Surrogate-model predictions

P6/mmm ScB2(10-11) on Pm-3m TiRe(110)
functional: ML-r2SCAN+rVV10
interface separation energy: 4.5 J m⁻²

Li (110)/AlPO₄ (10−12) (berlinite type) stack
functional: ML-r2SCAN+rVV10
remark: this method failed a lab check: a work of adhesion's change between two substrates
work of interfacial separation per unit area: 1.8 J m⁻²

Fm-3m Al(110) on P63/mmc Lu(0001)
functional: ML-r2SCAN+rVV10
interface separation energy: 2.8 J m⁻²

LaZn (110) on a Cs₂GeF₆ (110) substrate
functional: ML-r2SCAN+rVV10
remark: this method failed a lab check: work of separation
interface separation energy: 0.5 J m⁻²

IrGe (011) on a Ti₅Al₂C₃ (0001) substrate
functional: ML-r2SCAN+rVV10
interface separation energy: 4.3 J m⁻²

HgF₂ (111) on a CuCl (111)A substrate
functional: ML-r2SCAN+rVV10
interface separation energy: 0.8 J m⁻²

ZnO (11-20) on a cubic GaN (110) substrate
functional: ML-r2SCAN+rVV10
interface separation energy: 2 J m⁻²

KMnF₃ (111) on an AgAlSe₂ (103) substrate
functional: ML-r2SCAN+rVV10
interface separation energy: 1.2 J m⁻²

Bi₂O₃ (010) on a FeP₂ (001) substrate
functional: ML-r2SCAN+rVV10
interface separation energy: 0.9 J m⁻²

Si₃Ge (110) [diamond structure (100)] on a SrMoO₄ (001) substrate
functional: ML-r2SCAN+rVV10
interface separation energy: 1.4 J m⁻²

Pbam Ru5Si3(100) on Im-3m Mo(100)
functional: ML-r2SCAN+rVV10
interface separation energy: 5.5 J m⁻²

InS (100) on an AlAs (110) substrate
functional: ML-r2SCAN+rVV10
interface separation energy: 1 J m⁻²

NiAl(110) on ZnF2(110) (rutile structure)
functional: ML-r2SCAN+rVV10
remark: this method failed a lab check: a work of adhesion's change between two substrates
work of interfacial separation per unit area: 0.8 J m⁻²

TiAlN₂ (001) [rock salt (100)] on a LiTaO₃ (11-20) substrate
functional: ML-r2SCAN+rVV10
remark: this method failed a lab check: work of separation
interface separation energy: 2.7 J m⁻²

Ta₂B (001) on an In (101) substrate
functional: ML-r2SCAN+rVV10
interface separation energy: 2.6 J m⁻²

TiB₂ (0001) on a ThP (100) substrate
functional: ML-r2SCAN+rVV10
interface separation energy: 3 J m⁻²

Ba₂NF (0001) on an AlP (111)B substrate
functional: ML-r2SCAN+rVV10
interface separation energy: 1.6 J m⁻²

TbTe (100) on a MgAg (100) substrate
functional: ML-r2SCAN+rVV10
interface separation energy: 1 J m⁻²

MgAg (100) on a Pt₂Ge₃ (001) substrate
functional: ML-r2SCAN+rVV10
interface separation energy: 2.3 J m⁻²

TiB₂ (0001) on a Hf₂Ge (211) substrate
functional: ML-r2SCAN+rVV10
interface separation energy: 4.9 J m⁻²

RuAl (110)/SrVO₃ (110) (cubic perovskite type) stack
functional: ML-r2SCAN+rVV10
remark: this method has passed no lab check, and failed one on pairs that react
work of interfacial separation per unit area: 1.8 J m⁻²

Fm-3m TbTe(100) on P4/mmm TaRu(101)
functional: ML-r2SCAN+rVV10
interface separation energy: 2 J m⁻²

Sr₂PdO₃ (001) on a KYS₂ (10-14) substrate
functional: ML-r2SCAN+rVV10
interface separation energy: 1 J m⁻²

I4/mcm Hf2Ge(101) on P63mc ZnO(10-10)
functional: ML-r2SCAN+rVV10
remark: this method failed a lab check: work of separation
interface separation energy: 2.3 J m⁻²

R3m CsGeI3(11-20) on Pnma BaI2(101)
functional: ML-r2SCAN+rVV10
interface separation energy: 0.3 J m⁻²

TaC (100) on a ZnTe (100) substrate
functional: ML-r2SCAN+rVV10
remark: this method failed a lab check: work of separation
interface separation energy: 1 J m⁻²

PtCoO₂ (01-12) on a LaS (100) substrate
functional: ML-r2SCAN+rVV10
interface separation energy: 2.6 J m⁻²

MnPt (110) on a Sr₂Sn (001) substrate
functional: ML-r2SCAN+rVV10
remark: this method failed a lab check: work of separation
interface separation energy: 1.9 J m⁻²

hexagonal BN (0001) on a TiS₃ (001) substrate
functional: ML-r2SCAN+rVV10
interface separation energy: 0.3 J m⁻²

Rh (111) on a TaB₂ (0001) substrate
functional: ML-r2SCAN+rVV10
interface separation energy: 6.1 J m⁻²

TaNi₂ (110) on a Ti₃O (0001) substrate
functional: ML-r2SCAN+rVV10
interface separation energy: 4.7 J m⁻²

V₃S (110) on an InTe (100) substrate
functional: ML-r2SCAN+rVV10
interface separation energy: 1.7 J m⁻²